Surrogate-model predictions

Formula & Case & Theory & Pair binding energy (In_Hf(0) + Li_Hf(+1) → In_Hf–Li_Hf(+1)) [eV] \\
\hline
polar orthorhombic HfO2 & In on Hf's site next to Li on Hf's site & ML-HSE06 & 0.92 \\